Machine-learning estimates, not calculations

beta-Si3N4 [P63/m], single Zn atom replacing Si directly beside the P_Si substitutional defect; ML-predicted HSE06; complex binding energy with E_F at the conduction band's bottom -2.04 eV
wurtzite ZnO [P63mc], Si at a site normally held by Zn and As occupying one O site on neighbouring sites; ML-estimated HSE06; binding energy when E_F lies at mid-gap 1.2 eV
sphalerite-type CdTe, nearest-neighbor pair of a Br_Te substitution and Br on the Te site; surrogate HSE06; binding energy when E_F lies at the conduction band's bottom -0.04 eV
α-quartz SiO2 [P3221], Sb in place of one Si atom paired with a H interstitial; surrogate HSE06; charge-conserving binding energy for Sb_Si(-1) + H_i(+1) → Sb_Si–H_i(0) 3.07 eV
rutile GeO2, nitrogen on the oxygen site next to tin at a germanium site; ML-HSE06; neutral-state association energy -0.12 eV
orthorhombic Si2N2O, one Te atom in place of a host O atom paired with a single Fe atom replacing Si at nearest-neighbour distance; ML-HSE06; reaction energy gain for Fe_Si(0) + Te_O(+2) → Fe_Si–Te_O(+2) 2.5 eV
Si-I, B_Si substitution next to sulfur on the silicon site; ML-estimated HSE06; binding energy for E_F pinned at the conduction band's bottom 0.26 eV
β-Ga2O3, Ta at a site normally held by Ga next to the Ca-on-Ga substitution; ML-predicted HSE06; complex binding energy for total charge 0 0.53 eV